Surrogate-model predictions

| Formula | Functional | Remark | Work of separation [J/m²] |
|---|---|---|---|
| tetragonal In(101)/cubic Co2FeAl(111) interface | ML-estimated r2SCAN+rVV10 | - | 2.63 |
| cubic LaMg(110)/rhombohedral Bi(01-12) interface | ML-estimated r2SCAN+rVV10 | - | 1.75 |
| tetragonal Pt2Si(100)/tetragonal BaHfN2(001) interface | ML-estimated r2SCAN+rVV10 | this method failed a lab check: work of separation | 1.13 |
| tetragonal SrHCl(001)/hexagonal CuScO2(11-20) interface | ML-estimated r2SCAN+rVV10 | - | 0.45 |
| cubic Ca(100)/trigonal Sc2C(0001) interface | ML-estimated r2SCAN+rVV10 | - | 1.4 |
| cubic InTe(100)/cubic Ca4Al6O13(100) interface | ML-estimated r2SCAN+rVV10 | this method failed a lab check: work of separation | 0.59 |
| orthorhombic Na2PtO2(001)/cubic BaF2(110) interface | ML-estimated r2SCAN+rVV10 | - | 1.15 |
| tetragonal NbP(101)/cubic PtAl(111) interface | ML-estimated r2SCAN+rVV10 | - | 3.41 |
| orthorhombic RuB2(100)/orthorhombic Bi2O2S(021) interface | ML-estimated r2SCAN+rVV10 | this method failed a lab check: work of separation | 1.54 |
| cubic ScAl3(110)/cubic NdB6(111) interface | ML-estimated r2SCAN+rVV10 | - | 1.77 |
| Al(001) on MoB(110) (α-MoB structure) | ML-estimated r2SCAN+rVV10 | this method has passed no lab check, and failed one on pairs that react | 3.05 |
| trigonal Ta2C(01-11)/cubic Pd(100) interface | ML-estimated r2SCAN+rVV10 | - | 4.37 |
| tetragonal CrO2(100)/orthorhombic LaOS(201) interface | ML-estimated r2SCAN+rVV10 | this method failed a lab check: work of separation | 1.58 |
| orthorhombic P(010)/trigonal Si3N4(10-10) interface | ML-estimated r2SCAN+rVV10 | - | 0.85 |
| cubic LaMg3(110)/hexagonal NbSe2(0001) interface | ML-estimated r2SCAN+rVV10 | - | 1.87 |
| hexagonal Ta4AlC3(0001)/cubic GaP(110) interface | ML-estimated r2SCAN+rVV10 | this method failed a lab check: work of separation | 3.04 |
| hexagonal C(0001)/cubic CsBr(100) interface | ML-estimated r2SCAN+rVV10 | this method failed a lab check: work of separation | 0.13 |
| Cmcm YGe(111) on P-3m1 CaMg2N2(0001) | ML-estimated r2SCAN+rVV10 | this method failed a lab check: work of separation | 0.99 |
| orthorhombic Cu2CdSiS4(010)/rhombohedral Sb2Te2Se(0001) interface | ML-estimated r2SCAN+rVV10 | - | 0.28 |
| tetragonal TaAs(001)/hexagonal CdSe(10-10) interface | ML-estimated r2SCAN+rVV10 | this method failed a lab check: work of separation | 1.3 |
| Pm-3m LaSn3(111) on P3221 CaIr2P2(0001) | ML-estimated r2SCAN+rVV10 | this method failed a lab check: work of separation | 2.02 |
| hexagonal Tb(0001)/hexagonal ZrTe(11-20) interface | ML-estimated r2SCAN+rVV10 | - | 2.16 |
| Pm-3m SrHg(110) on I4/mmm Bi2O2Se(112) | ML-estimated r2SCAN+rVV10 | this method failed a lab check: work of separation | 1.58 |
| cubic Al(111)/cubic YIr2(110) interface | ML-estimated r2SCAN+rVV10 | - | 4.21 |
| tetragonal CdZnTe2(100) [zincblende (110)]/monoclinic Ga2Se3(010) interface | ML-estimated r2SCAN+rVV10 | - | 0.31 |
| hexagonal Os(0001)/orthorhombic ScAlO3(001) interface | ML-estimated r2SCAN+rVV10 | this method failed a lab check: work of separation | 1.82 |
| orthorhombic Pt2Ge3(100)/orthorhombic MoGe2(001) interface | ML-estimated r2SCAN+rVV10 | - | 3.64 |
| cubic V3Sn(110)/orthorhombic K2PtS2(001) interface | ML-estimated r2SCAN+rVV10 | this method failed a lab check: work of separation | 1.23 |
| CuZn(110) on CaSnO3(001) (orthorhombic perovskite structure) | ML-estimated r2SCAN+rVV10 | this method failed a lab check: a work of adhesion's change between two substrates | 1.22 |
| In(101) on YVO4(100) (zircon structure) | ML-estimated r2SCAN+rVV10 | this method failed a lab check: a work of adhesion's change between two substrates | 0.48 |
| hexagonal Cd(0001)/rhombohedral CsICl2(01-12) interface | ML-estimated r2SCAN+rVV10 | this method failed a lab check: work of separation | 0.27 |
| orthorhombic NiGe(101)/cubic GaAs(111)A interface | ML-estimated r2SCAN+rVV10 | this method failed a lab check: work of separation | 1.66 |